Estimates, from a fitted model

Each compound, then its ML-estimated thermal conductivity [W/(cm K)]
Sc0.3In0.7N: 0.133
YTe2BiO: 0.0121
Co0.516Mn0.516Nb3S6: 0.0286
Ag0.2Li0.8Zn2AlTe4: 0.0231
HgTe3: 0.0074
Na8GeSe6: 0.0108
Fe2Si3: 0.106
Sr3Er2In4O12: 0.0228
AgPF4: 0.0062
InSnTe3: 0.0056
Ni3(AlO3)2: 0.109
In0.63Ga0.37NO0.052: 0.213
Zr6NiP2: 0.141
BaMgBiS3F: 0.0081
Sr3Fe4O9 (R3): 0.0458
ScCoSb: 0.0463